{"compound": "Ti3AuC", "space_group": "Pm-3m", "method": "ML-r²SCAN", "stiffness coefficient c44 [GPa]": 102.4}
{"compound": "Ba5Ni4Ru2O5", "space_group": "I4/mmm", "method": "ML-r2SCAN+rVV10", "stiffness coefficient c44 [GPa]": 26.8}
{"compound": "SrYSbTe", "space_group": "R-3m, #166", "method": "ML-r2SCAN+rVV10", "stiffness coefficient c44 [GPa]": 41.5}
{"compound": "Bi16Te3", "space_group": "R-3m, #166", "method": "ML-r2SCAN+rVV10", "stiffness coefficient c44 [GPa]": 25.2}
{"compound": "SrAuZn2Ga", "space_group": "Imm2, #44", "method": "ML-r²SCAN", "stiffness coefficient c44 [GPa]": 27.5}
{"compound": "Mg2Zn3Fe5F26", "space_group": "R-3, #148", "method": "ML-r2SCAN+U", "stiffness coefficient c44 [GPa]": 48.0}
{"compound": "K2SnAs2S6", "space_group": "P-3, #147", "method": "ML-r2SCAN+rVV10", "stiffness coefficient c44 [GPa]": 12.9}
{"compound": "Y2LaAg2", "space_group": "P4/mbm, #127", "method": "ML-r²SCAN", "stiffness coefficient c44 [GPa]": 20.4}
{"compound": "SbSe", "space_group": "P-3m1, #164", "method": "ML-r2SCAN+rVV10", "stiffness coefficient c44 [GPa]": 20.5}
{"compound": "V3Ag2Sn2Se6O3", "space_group": "P4/nmm, #129", "method": "ML-r2SCAN+rVV10", "stiffness coefficient c44 [GPa]": 14.5}
{"compound": "Be3GeTe4", "space_group": "P2_1, #4", "method": "ML-r2SCAN+rVV10", "stiffness coefficient c44 [GPa]": 34.8}
{"compound": "LiSn4Se8", "space_group": "Fm-3c, #226", "method": "ML-r²SCAN", "stiffness coefficient c44 [GPa]": 21.5}
{"compound": "Hf4Co5Ir", "space_group": "C2/m", "method": "ML-r²SCAN", "stiffness coefficient c44 [GPa]": 78.7}
{"compound": "CuSnIrS4", "space_group": "Imma, #74", "method": "ML-r2SCAN+rVV10", "stiffness coefficient c44 [GPa]": 55.5}
{"compound": "TbYThS5", "space_group": "C2/c, #15", "method": "ML-r²SCAN", "stiffness coefficient c44 [GPa]": 26.0}
{"compound": "RuNb3Se6", "space_group": "P6322", "method": "ML-r²SCAN", "stiffness coefficient c44 [GPa]": 71.5}
{"compound": "GdZr2TiGa3Cu", "space_group": "Im-3, #204", "method": "ML-r²SCAN", "stiffness coefficient c44 [GPa]": 64.4}
{"compound": "Rb5AlAg2F13", "space_group": "C2/m, #12", "method": "ML-r²SCAN", "stiffness coefficient c44 [GPa]": 14.3}
{"compound": "Nb5MoRu2", "space_group": "I4/mmm", "method": "ML-r²SCAN", "stiffness coefficient c44 [GPa]": 69.8}
{"compound": "AsMgGa", "space_group": "Cm, #8", "method": "ML-r²SCAN", "stiffness coefficient c44 [GPa]": 31.7}
{"compound": "Cs2SiF6", "space_group": "P2_1/c, #14", "method": "ML-r²SCAN", "stiffness coefficient c44 [GPa]": 8.5}
{"compound": "AgSn32Rh7W16", "space_group": "Amm2", "method": "ML-r²SCAN", "stiffness coefficient c44 [GPa]": 62.9}
{"compound": "Ge4ZnAl", "space_group": "Cmmm, #65", "method": "ML-r²SCAN", "stiffness coefficient c44 [GPa]": 33.4}
{"compound": "UTa6C3S6", "space_group": "C2/m, #12", "method": "ML-r²SCAN", "stiffness coefficient c44 [GPa]": 79.9}